Machine-learning estimates, not calculations

Mo(110)/ZnF2(100); ML-r2SCAN+rVV10 (remark: this method has passed no lab check, and failed one on pairs that react); ideal work of separation 1.66 J/m2
I4_1/amd ZrSiO4(100)/Fm-3m K2PdCl6(111) stack; ML-r2SCAN+rVV10; ideal work of separation 0.54 J/m2
Pm-3m SmRh(100)/Fm-3m Rb2PtCl6(111) stack; ML-r2SCAN+rVV10 (remark: this method failed a lab check: work of separation); ideal work of separation 1.93 J/m2
P63/mmc Dy(0001) on Pnma GdGaO3(001); ML-r2SCAN+rVV10 (remark: this method failed a lab check: work of separation); ideal work of separation 2.34 J/m2
F-43m CuI(100)/F-43m LuNiSb(110) stack; ML-r2SCAN+rVV10; ideal work of separation 1.04 J/m2
Cmcm ZrSi2(010)/Fm-3m ThN(100) stack; ML-r2SCAN+rVV10; ideal work of separation 3.68 J/m2
Imm2 Cu2SnTe3(010)/Fm-3m NiO(100) stack; ML-r2SCAN+rVV10 (remark: this method failed a lab check: work of separation); ideal work of separation 0.64 J/m2
P-3m1 BaMg2P2(0001)/P6_3mc MgTe(10-10) stack; ML-r2SCAN+rVV10; ideal work of separation 0.91 J/m2
Pnma HfSi(210)/I4_1/a CaMoO4(001) stack; ML-r2SCAN+rVV10 (remark: this method failed a lab check: work of separation); ideal work of separation 1.45 J/m2
Fd-3m C(110)/Pbca HfO2(010) stack; ML-r2SCAN+rVV10; ideal work of separation 2.47 J/m2
P-6m2 TaN(10-10)/F-43m ScPtSb(110) stack; ML-r2SCAN+rVV10 (remark: this method failed a lab check: work of separation); ideal work of separation 1.41 J/m2
Pmmm KAuO2(010)/P-4m2 InGaP2(100) [zincblende (110)] stack; ML-r2SCAN+rVV10; ideal work of separation 0.26 J/m2
P2_1/m ZrTe3(001)/P6_3/mcm Zr5Al3C(10-10) stack; ML-r2SCAN+rVV10; ideal work of separation 1.5 J/m2
R3m NiS(11-20)/R-3m Y2C(0001) stack; ML-r2SCAN+rVV10; ideal work of separation 3.41 J/m2
P6_3/mmc Co(10-10)/I4/mmm Ca4Sb2O(001) stack; ML-r2SCAN+rVV10 (remark: this method failed a lab check: work of separation); ideal work of separation 1.49 J/m2
P-42_1m BaS3(001)/P6_3mc CdS(11-20) stack; ML-r2SCAN+rVV10; ideal work of separation 0.54 J/m2
Cmcm NbB(010) on I4/mmm Ba2SnO4(001); ML-r2SCAN+rVV10 (remark: this method failed a lab check: work of separation); ideal work of separation 1.32 J/m2
Im-3m V(110)/Ima2 Ca2Al2O5(010) stack; ML-r2SCAN+rVV10 (remark: this method failed a lab check: work of separation); ideal work of separation 2.56 J/m2
P-4m2 CdZnTe2(100) [zincblende (110)]/Pnma YScO3(100) stack; ML-r2SCAN+rVV10; ideal work of separation 0.53 J/m2
P-3m1 Sc2C(01-11)/Fm-3m Cu(110) stack; ML-r2SCAN+rVV10; ideal work of separation 2.57 J/m2
Pm-3m LaAlO3(110)/P4_2/nmc ZrO2(100) stack; ML-r2SCAN+rVV10; ideal work of separation 2.03 J/m2
Pm-3m LaCd(100)/C2/m Gd3BiO3(001) stack; ML-r2SCAN+rVV10 (remark: this method failed a lab check: work of separation); ideal work of separation 2.16 J/m2
P42/ncm AuBr(001) on I4/mmm Ca4Sb2O(001); ML-r2SCAN+rVV10; ideal work of separation 0.32 J/m2
Fd-3m LaNi2(110) on Ama2 Sr2SnS4(100); ML-r2SCAN+rVV10 (remark: this method failed a lab check: work of separation); ideal work of separation 2.06 J/m2
Fm-3m Pd(111) on Pm-3m LaZn(111); ML-r2SCAN+rVV10; ideal work of separation 3.79 J/m2
Pmmn Ag3Sn(001)/P6_3/mmc Ti(0001) stack; ML-r2SCAN+rVV10; ideal work of separation 2.95 J/m2
P6_3/mmc TaS2(0001)/R-3m Ti5Al2C3(0001) stack; ML-r2SCAN+rVV10; ideal work of separation 3.39 J/m2
P6_3/mmc Ti2GaN(0001)/P6_3mc InN(10-10) stack; ML-r2SCAN+rVV10 (remark: this method failed a lab check: work of separation); ideal work of separation 4.28 J/m2
Pm-3m LaPd3(100) on Pnma SrNbO3(101); ML-r2SCAN+rVV10; ideal work of separation 2.78 J/m2
K(110)/NbB(010); ML-r2SCAN+rVV10 (remark: this method has passed no lab check, and failed one on pairs that react); ideal work of separation 0.74 J/m2
P4/mbm Hf3Ge2(110) on P63/mmc NbSe2(0001); ML-r2SCAN+rVV10; ideal work of separation 1.78 J/m2
P6_3mc MoN(11-20)/I4/mcm Ta5Si3(101) stack; ML-r2SCAN+rVV10; ideal work of separation 4.71 J/m2